ML-r2SCAN+rVV10 predicts that ML BiOCl/TaC (100) has a Wad (unrelaxed) of 0.48 J/m2.
ML-r2SCAN gives InLi₃O₅Si in Pna2₁, no. 33 (remark: without LO-TO splitting) a top zone-centre optical mode of 962 cm^-1.
ML-r2SCAN gives Cr₁₂GaNb₈Rh₃ in P4/mmm, no. 123 a G of 83 GPa.
an ML model of a dielectric-dependent hybrid with spin–orbit coupling predicts that the interface of β-Al₁.₂₅In₀.₂₅Ga₀.₅O₃ with β-Al₁.₅In₀.₅O₃ on β-Al₀.₅Ga₁.₅O₃(001) (remark: this method failed a lab check) has a barrier height for holes going from the first layer to the second layer of 0.00 eV.
ML-r2SCAN+rVV10 with HSE06 band edges predicts that N on Te's site in Bi2Te3 in R-3m (remark: further charges may be stable) has a (0/−1) acceptor level above the valence band of 0.00 eV.
ML-r2SCAN+U and HSE06 gives MgMn2SnO6 in R3 an ε(0) of 14.1.
ML-HSE06 with spin–orbit coupling predicts that the interface of Si₀.₀₃₁₂₅Ge₀.₉₆₈₇₅ with GaAs₀.₀₆₂₅P₀.₄₃₇₅Sb₀.₅ on Ge(110) (remark: this method failed a lab check) has a barrier height for electrons going from the first layer to the second layer of 0.15 eV.
ML-r2SCAN+rVV10 with HSE06 band edges gives Sr₃SiO₅ (110) on hexagonal MoS₂ (0001) a barrier height for holes going from the film to the substrate of 0.18 eV.
ML-r2SCAN with hybrid band edges predicts that a-Sr₀.₆Si₀.₄Se₁.₄ in contact with GaN (remark: a learned potential made the glass; this method failed a lab check) has a ΔEc (insulator minus the semiconductor) of 1.55 eV.
ML-r2SCAN+rVV10 predicts that Dy₂Se₂Te in Immm, no. 71 has a hole mass of 0.50 m₀.
ML-r2SCAN+rVV10 with HSE06 band edges predicts that Sc₂O₃ (100) on TlCl (100), coincidence cell 2 has a barrier height for holes going from the film to the substrate of -1.59 eV.
ML-r2SCAN+U predicts that a (110)-oriented Bi₃LuO₆ surface in P4₂/m, no. 84 has a surface formation energy of 0.35 J/m2.
ML-r2SCAN+rVV10 gives Nb₂C (100) on CaO (100) (remark: this method failed a lab check) a work of interfacial separation of 1.45 J/m2.
ML-r2SCAN+rVV10 with HSE06 band edges gives Sr₂ZnN₂ (001) contacted by IrGe (011) (remark: this method failed a lab check) an n-type barrier height of 0.51 eV.
ML-r2SCAN+U predicts that Se and Ni on each other's sites in Ba2NiSeO6 in Fm-3m (charge: 0) has an energy cost of swapping two nearby atoms of 3.68 eV.
an ML model of the study of a defect (r2SCAN, against HSE06's band edges) gives Hᵢ in InO₆Y₃ in R3̄, no. 148 (remark: further charges may be stable) a defect formation energy for a midgap Fermi level, minimized over the allowed atomic chemical potentials of 0.90 eV.